# Output of a DFT surrogate for possibly hypothetical materials (not calculations)

According to ML-r2SCAN with HSE06 band edges, Ba on Mg's site in MgSiAsP (Cc) (remark: further charges may be stable) has a transition level ε(+1/0) measured from the VBM of 0.19 eV.